Crystal & Symmetry & Method & Result \\
\hline
NdPTe2(010) slab & Cmcm, No. 63 & ML-r²SCAN+rVV10 & WF 4.88 eV \\
C4H20Cl8N2O4Sb2 & P2_1/c, No. 14 & ML-r²SCAN+rVV10 & electron effective mass m* 2.02 m_e \\